Surrogate-model predictions

| formula | method | remark | work of separation per unit area [J/m2] |
|---|---|---|---|
| MnPt(101)/In6S7(001) | estimated r2SCAN+rVV10 | this method failed a lab check: work of separation | 1.48 |
| In(101)/ErMg(110) | estimated r2SCAN+rVV10 | - | 2.05 |
| MgMoO4(110)/cubic CdS(110) | estimated r2SCAN+rVV10 | - | 0.41 |
| Re(10-11)/BaCu2O2(100) | estimated r2SCAN+rVV10 | this method failed a lab check: work of separation | 2.11 |
| LuMg(110)/YB6(110) | estimated r2SCAN+rVV10 | - | 3.45 |
| WP2(021)/CsAgO(110) | estimated r2SCAN+rVV10 | this method failed a lab check: work of separation | 0.72 |
| R-3m As(0001) on R-3m RbLuO2(0001) | estimated r2SCAN+rVV10 | this method failed a lab check: work of separation | 0.34 |
| I4/mcm TiSb2(101) on Immm Na2PtO2(011) | estimated r2SCAN+rVV10 | this method failed a lab check: work of separation | 0.9 |
| BAsO4(100)/tetragonal GeO2(101) | estimated r2SCAN+rVV10 | - | 0.43 |
| K(100)/Ti5Si3(0001) | estimated r2SCAN+rVV10 | - | 0.94 |
| Pb(100)/TlBiS2(0001) | estimated r2SCAN+rVV10 | this method failed a lab check: work of separation | 0.38 |
| I4/mmm TiH2(112) on Fm-3m YSe(100) | estimated r2SCAN+rVV10 | - | 1.11 |